{"formula": "Sr2Bi2HfTa2O12", "sg": "No. 7", "case": "Hf_Sr + Sr_Hf antisite pair, charge: 0", "xc": "ML-DFT (r2SCAN)", "formation energy of a pair of neighbouring anti-site defects [eV]": 2.02}